Please note that all values here are machine-learned estimates of the indicated method's results, not actual calculations or measurements. Some random noise has been added.

Using ML-estimated HSE06, we find that the complex binding energy for neutral pair from neutral constituents (positive means attraction) for the Bi<sub>Se</sub>–Ti<sub>W</sub> pair in 2H-tungsten(IV) selenide (P6<sub>3</sub>/mmc, hexagonal) is 0.71 eV.
Property: Eb for neutral defects (> 0 is attractive); system: the Fe_i–Cr_C center in C (Fd-3m); ML-estimated HSE06 value: 4.8 eV.
Entry for the complex formed when interstitial Ru joins a vacancy with two In on neighbouring lattice sites in diamond-cubic Ge (Fd-3m): ML-estimated HSE06 interstitial detachment energy (cost of moving the added interstitial far from the cluster, all species neutral) = 2.28 eV.
We report the ML-estimated r2SCAN segregation energy per atom (most stable interface position minus a position inside the semiconductor) for Bi substituting for Ge in the interfacial region of Gd<sub>3</sub>Si<sub>5</sub>/Ge(111) (remark: an idealized interface) as -1.28 eV.
The ML-estimated HSE06 functional places the complex binding energy (energy released on pairing) for neutral pair from neutral constituents for Sc on Si's site next to interstitial S in zinc-blende SiGe (F-43m, an ordered alloy) at 2.04 eV.
In the ML-estimated HSE06 description of the (La_{Ga} + Sc_{i}) complex in GaInO4Zn (#10, long-range-ordered alloy), the binding energy (neutral defects, positive means attraction) is about 0.46 eV.
Estimated association energy for neutral defects (positive if bound) for the (Sb_O + Fe_i) complex in ZnO (ML-estimated HSE06): 1.97 eV.
Result for B occupying one Si site at the ZrNi<sub>3</sub>/Si(001) interface (remark: an idealized interface), ML-estimated r2SCAN level, best-site segregation energy: about -1.4 eV.
The interfacial segregation energy (energy at the preferred interface site, taking the semiconductor interior as zero) obtained with ML-estimated r2SCAN for interstitial W at the interface of SrO on SiGe(001) (remark: an idealized interface; a learned potential made the glass) is about -0.5 eV.
The entry for one H atom in an interstitial position at the junction of ScSn<sub>2</sub> (relaxed from COD 2003934) and Si(110) (remark: an idealized interface) records the ML-estimated r2SCAN interfacial dopant segregation energy as -1.1 eV.
For the CuAu(101)/TaC(001) stack with 8.8e14 Mn atoms per square centimetre between the layers (remark: not checked against measurements), we find the ML-estimated r2SCAN relaxed work of separation (cost per unit area of detaching the film, with the impurity on the more favourable face) to be about 2.4 J/m^2.
